Calculated results with some random noise added

1. monoclinic HfO2 [P21/c], Sc on Hf's site next to interstitial H: approximate HSE pairing energy (Sc<sub>Hf</sub>[-1] + H<sub>i</sub>[+1] -> (Sc<sub>Hf</sub>-H<sub>i</sub>)[0], positive means attraction) 0.48 eV
2. InP, vacancy–sulfur defect pair (V<sub>P</sub>–S<sub>P</sub>): approximate HSE pairing energy (E<sub>F</sub> = E<sub>v</sub> + E<sub>g</sub>/2, positive means attraction) 0.13 eV
3. theta-Al<sub>2</sub>O<sub>3</sub>, vacancy–nitrogen defect pair (V<sub>O</sub>–N<sub>O</sub>): approximate HSE (remark: a lower state of N_O–v_O(+2) may be missing) pairing energy (N<sub>O</sub>[0] + V<sub>O</sub>[+2] -> (N<sub>O</sub>-V<sub>O</sub>)[+2], positive means attraction) 0.13 eV
4. monoclinic ZrO<sub>2</sub>, silicon–hafnium defect pair (Si<sub>Zr</sub>–Hf<sub>Zr</sub>): approximate HSE pairing energy (Hf<sub>Zr</sub>[0] + Si<sub>Zr</sub>[-1] -> (Hf<sub>Zr</sub>-Si<sub>Zr</sub>)[-1], positive means attraction) -0.27 eV